# Approximate values from a learned model for real and hypothetical materials

Calculations on Hf3Be2O (space group C2/m, no. 12) with ML-DFT-r2SCAN yield a stiffness matrix element C12 of 82 GPa.